Calculated results with some random noise added

[approximate HSE06] Hf0.5Zr0.5O2 in hafnia's polar orthorhombic form, with Hf and Zr in alternate (001) planes, Mg on Hf's site next to Y on Zr's site (remark: the host may rearrange around Mg_Hf–Y_Zr(0); the host may rearrange around Mg_Hf(+1); a lower state of Mg_Hf(+1) may be missing): binding energy associated with Mg_Hf(+1) + Y_Zr(-1) → Mg_Hf–Y_Zr(0) = 0.6 eV
[approximate HSE06] 3C-SiC, one C atom in place of a host Si atom and the B_Si substitutional defect on neighbouring sites: binding energy for B_Si(0) + C_Si(0) → B_Si–C_Si(0) = 0.25 eV
[approximate HSE06] zinc-blende BAs, H interstitial with C on the As sublattice as its nearest neighbour: transition level above valence band (0/-1) = 1.05 eV
[approximate HSE06] HfSiO4 (I41/amd), P on Si's site next to Si on Hf's site (remark: P_Si–Si_Hf(-4) may not be converged; the host may rearrange around P_Si–Si_Hf(-4)): -1/-4 charge-state transition energy above the VBM = 5.92 eV